Surrogate-model predictions

With estimated HSE06, we obtain for a complex of a Cu_Hf substitution and a hydrogen interstitial in monoclinic HfO2 (remark: shallow levels aren't counted) a -2/-4 level, VBM-referenced of 4.99 eV.
Calculations on the nearest-neighbour pair of C substituting for N and one Cu atom in place of a host Ga atom in wurtzite GaN (P63mc) with ML-predicted HSE06 (remark: shallow levels aren't counted) yield a transition level above valence band (+3/+2) of 0.85 eV.